Ba3H2Si2O6 (Pmn2_1, no. 31); ML-r²SCAN+rVV10; mean electron mass: 1.7 m_e
PtCa2O4 (I4/mmm, no. 139); ML-r²SCAN; mean electron mass: 0.5 m_e